Machine-learning estimates for materials that may not exist (not simulated directly).

crystal & space group & system & method & E_form [eV] \\
\hline
orthorhombic Hf4GeS2 & Cmcm, orthorhombic & V_{S}× defect, S-rich & ML-DFT (r2SCAN) & 3.79 \\